Estimates for ideal, clean interfaces

a film of Pmmn ruthenium diboride (110) on R3m nickel(II) sulfide (11-20) was studied in estimated r²SCAN+rVV10, where its work of interfacial separation equals 2.25 J/m^2.
a film of Fm-3m tantalum carbide (100) on P63/mmc osmium(0001) was studied in estimated r²SCAN+rVV10, where its work of interfacial separation equals 3.57 J/m^2.
a film of Pnnm nickel diantimonide (110) on Fm-3m cobalt(100) was studied in estimated r²SCAN+rVV10, where its work of interfacial separation equals 2.97 J/m^2.
Within estimated r²SCAN+rVV10, P21/m Ta2Se3(10-1) on P63/mmc Zr3Al3C5(0001) is found to have a work of interfacial separation of 1.51 J/m^2.
a film of Fd-3m germanium(110) on Pnma antimony selenide (101) was studied in estimated r²SCAN+rVV10, where its work of interfacial separation equals 0.72 J/m^2.
Within estimated r²SCAN+rVV10, a film of Pm-3n trivanadium silicide (110) on F-43m beryllium telluride (110) (remark: this method failed a lab check: work of separation) is found to have a work of interfacial separation of 2.3 J/m^2.
C2/m Al2O3(100) on Pm-3m KZnF3(100) was studied in estimated r²SCAN+rVV10, where its work of interfacial separation equals 1.52 J/m^2.
a film of P42/mnm tin dioxide (110) on Cmc21 Ag2GeS3(110) was studied in estimated r²SCAN+rVV10, where its work of interfacial separation equals 1.03 J/m^2.
I-42m Ag2ZnSnS4(103) on Pnma Sr2Sn(100) was studied in estimated r²SCAN+rVV10, where its work of interfacial separation equals 1.92 J/m^2.
Within estimated r²SCAN+rVV10, a film of I4/mcm dinickel boride (101) on P6/mmm YCu5(10-10) is found to have a work of interfacial separation of 3.64 J/m^2.
a film of Fm-3m potassium bromide (100) on Pnma strontium carbonate (101) was studied in estimated r²SCAN+rVV10, where its work of interfacial separation equals 0.32 J/m^2.
I4/mmm Rb2HgO2(001) on P-4m2 AlInAs2(100) [zincblende (110)] was studied in estimated r²SCAN+rVV10, where its work of interfacial separation equals 0.27 J/m^2.